Estimates for ideal, clean interfaces

At the estimated r²SCAN+rVV10 level, NaF(110) (rock salt type) with a Ce(001) overlayer (remark: this method failed a lab check: a work of adhesion's change between two substrates) shows a reversible work per unit area to separate the interface into two free surfaces of 0.76 J m⁻².
At the estimated r²SCAN+rVV10 level, Pnma MgB4(100) on R-3m RbNdSe2(0001) shows a work per unit area to separate the interface into two free surfaces of 0.56 J m⁻².
According to estimated r²SCAN+rVV10, an orthorhombic WP2(010)/orthorhombic BaPd(010) junction has a work per unit area to separate the interface into two free surfaces of 1.48 J m⁻².
According to estimated r²SCAN+rVV10, an orthorhombic Ni3B(001)/hexagonal TiSe(10-10) junction has a work per unit area to separate the interface into two free surfaces of 2.73 J m⁻².